Estimated by a model fitted to DFT

formula  method  remark  result
Ti (10-10) deposited on TmTl (111)  ML-predicted r2SCAN+rVV10  -  work of separation per unit area 2.87 J m⁻²
RuAl (100) deposited on TaN (10-10) (P-62m)  ML-predicted r2SCAN+rVV10  -  work of separation per unit area 5.67 J m⁻²
LaRh (111) deposited on TaIr3 (100)  ML-predicted r2SCAN+rVV10  -  work of separation per unit area 3.77 J m⁻²
rhombohedral Ga2O3 (0001) deposited on UO2F2 (0001)  ML-predicted r2SCAN+rVV10  -  work of separation per unit area 0.38 J m⁻²
PtIn2 (110) deposited on AuSn4 (010)  ML-predicted r2SCAN+rVV10  -  work of separation per unit area 1.26 J m⁻²
Fd-3m LaMg2(100) on Fm-3m VN(100)  ML-predicted r2SCAN+rVV10  -  work of separation per unit area 1.65 J m⁻²
ScTe (10-10) deposited on Re (10-10)  ML-predicted r2SCAN+rVV10  -  work of separation per unit area 1.76 J m⁻²
P63/mmc Be(10-11) on I41md TaP(103)  ML-predicted r2SCAN+rVV10  -  work of separation per unit area 2.58 J m⁻²
bcc W (110) deposited on trigonal La2O3 (0001)  ML-predicted r2SCAN+rVV10  this method failed a lab check: work of separation  work of separation per unit area 1.6 J m⁻²
NbB (010) deposited on AgInO2 (01-12)  ML-predicted r2SCAN+rVV10  this method failed a lab check: work of separation  work of separation per unit area 2.65 J m⁻²
P63mc AlN(10-10) on R-3m RbYS2(10-11)  ML-predicted r2SCAN+rVV10  -  work of separation per unit area 0.66 J m⁻²
Pt(111) on MoN(0001) (δ-MoN structure)  ML-predicted r2SCAN+rVV10  this method has passed no lab check, and failed one on pairs that react  interface separation energy 2.84 J m⁻²
Ag2BaGeS4 (100) deposited on CaF2 (111)  ML-predicted r2SCAN+rVV10  -  work of separation per unit area 0.36 J m⁻²
Os (0001) deposited on ScGe (010)  ML-predicted r2SCAN+rVV10  -  work of separation per unit area 3.35 J m⁻²
Sr2TiO4 (001) deposited on ZrOS (110)  ML-predicted r2SCAN+rVV10  -  work of separation per unit area 1.02 J m⁻²
Ta5N6 (0001) deposited on CoPt (001)  ML-predicted r2SCAN+rVV10  -  work of separation per unit area 2.91 J m⁻²